| Crystal | Symmetry | Case | Functional | Remark | Result |
|---|---|---|---|---|---|
| InGaAs2(112) (P-4m2) [zincblende (110)]/BaO2(110) (I4/mmm) | - | - | ML-r²SCAN+rVV10 with HSE06 band edges | - | valence band step from BaO2 to InGaAs2 1.67 eV |
| Ta | P63/mmc | isolated Te impurity | ML-r2SCAN | - | enthalpy of solution from the pure element 0.13 eV |
| a-Ta0.68Hf0.2La0.12O2.28 | - | - | ML-r²SCAN with HSE06's shift | a learned potential made the glass; this method failed a lab check | predicted Tauc gap energy E_T 4.80 eV |
| NaYS2(10-14) | R-3m | - | ML-r²SCAN+rVV10 | - | valence band maximum below the vacuum level 5.40 eV |